Q: What does ML-DFT (r2SCAN) give for tetragonal Li2Tc3Ir6RhW [P4/mmm, no. 123]?
A: The stiffness matrix element C44 is 169.8 GPa.

Q: What does ML-r2SCAN+U give for Mn11Ta4O21 [P-3c1]?
A: The stiffness matrix element C44 is 47.4 GPa.

Q: What does ML-DFT (r2SCAN) give for orthorhombic InGeF5 [Immm, no. 71]?
A: The stiffness matrix element C44 is 2.4 GPa.

Task: estimate the ML-DFT (r2SCAN) result for tetragonal LaRhPdGa2 [P4/nmm, no. 129].
Answer: stiffness matrix element C44 35.3 GPa

Q: What does ML-DFT (r2SCAN) give for orthorhombic ZnCo3O6 [Cmmm, no. 65]?
A: The stiffness matrix element C44 is 37.9 GPa.

Task: estimate the ML-r2SCAN+U result for triclinic Mn2Ti3V(PS4)6 [P1, no. 1].
Answer: stiffness matrix element C44 14.9 GPa

Task: estimate the ML-r2SCAN+rVV10 result for orthorhombic CrNb2VSe8 [Pmc2_1, no. 26].
Answer: stiffness matrix element C44 18.2 GPa

Q: What does ML-r2SCAN+rVV10 give for monoclinic Ba2MgScSe5 [P2/c, no. 13]?
A: The stiffness matrix element C44 is 20.4 GPa.

Task: estimate the ML-DFT (r2SCAN) result for rhombohedral Ti2TeP2Se [R3m, no. 160].
Answer: stiffness matrix element C44 39.7 GPa

Task: estimate the ML-r2SCAN+U result for BiCu3Mn4O12 [Im-3].
Answer: stiffness matrix element C44 104.4 GPa

Task: estimate the ML-DFT (r2SCAN) result for cubic Mo3Mg [Pm-3n, no. 223].
Answer: stiffness matrix element C44 76.8 GPa

Q: What does ML-DFT (r2SCAN) give for Fe6CoNi6 [I4mm]?
A: The stiffness matrix element C44 is 117.5 GPa.

Q: What does ML-DFT (r2SCAN) give for YHo3Ti2B13Rh2 [R-3]?
A: The stiffness matrix element C44 is 163.0 GPa.

Q: What does ML-r2SCAN+rVV10 give for tetragonal Hf3ZrC2 [I-4, no. 82]?
A: The stiffness matrix element C44 is 69.5 GPa.

Q: What does ML-DFT (r2SCAN) give for hexagonal RbLa2C6O6N6Br [P6_3/m, no. 176]?
A: The stiffness matrix element C44 is 12.6 GPa.

Q: What does ML-DFT (r2SCAN) give for cubic ScAgZnAl [F-43m, no. 216]?
A: The stiffness matrix element C44 is 65.6 GPa.

Task: estimate the ML-DFT (r2SCAN) result for orthorhombic Ti3Pt4Ge4 [Immm, no. 71].
Answer: stiffness matrix element C44 52.6 GPa

Q: What does ML-r2SCAN+U give for trigonal CaCu2GaO4 [P-3m1, no. 164]?
A: The stiffness matrix element C44 is 22.2 GPa.

Q: What does ML-r2SCAN+rVV10 and r2SCAN give for rhombohedral Sb2SSe2 [R3m, no. 160]?
A: The stiffness matrix element C44 is 17.1 GPa.

Q: What does ML-DFT (r2SCAN) give for hexagonal Ca2RhZn3 [P6_3/mmc, no. 194]?
A: The stiffness matrix element C44 is 33.2 GPa.

Q: What does ML-DFT (r2SCAN) give for orthorhombic LaZn5Fe2 [Immm, no. 71]?
A: The stiffness matrix element C44 is 38.6 GPa.

Task: estimate the ML-r2SCAN+rVV10 result for triclinic Sr3Mg2TeAs2Se [P-1, no. 2].
Answer: stiffness matrix element C44 27.2 GPa

Q: What does ML-DFT (r2SCAN) give for rhombohedral SnAs3 [R-3m, no. 166]?
A: The stiffness matrix element C44 is 24.0 GPa.

Q: What does ML-DFT (r2SCAN) give for tetragonal CaPdSn3 [I4mm, no. 107]?
A: The stiffness matrix element C44 is 10.4 GPa.